Estimates, from a fitted model

# ML-estimated elastic constant C11 [GPa]; ML-estimated volume per atom V₀ [Å³]
TmMn6GaSi5: 290 13.48
Zr0.49Ti0.51: 140 20.5
Be1.98Ni0.02SiO4: 340 8.81
Tl3SbSe3: 31 29.5
cubic TiNiF6 (#225): 110 13.54
HgW2N4: 240 14.01
TiN0.99Pt0.01: 623 9.62
Rb3LiNb2O8: 67 17.67
Pd0.77Mo0.23: 310 14.59
ZrGe4Cr8: 230 13.71
CrB1.98Ni0.02: 574 7.78
Ag4SePb3O7: 68 16.96
Nb0.71C0.29: 380 14.23
LaB2Pd2C: 240 13.36
C2CaCoO6: 200 10.60
Fe0.6Si0.4: 300 11.82